Predictions of a model fitted to DFT for real and hypothetical materials (not simulated directly).

Within ML-r2SCAN+rVV10, NaMg2InSe4 (Pmn21) (temperature: 300) is found to have an isotope-pure κ_ph at T = 300 K, averaged over directions (BTE, r2SCAN) of 3.3 W/mK.

trigonal Pr₃Cd₄Sn₂ (P3̄m1, trigonal) was studied in ML-r2SCAN meta-GGA, where its heat of formation equals -0.55 eV/atom.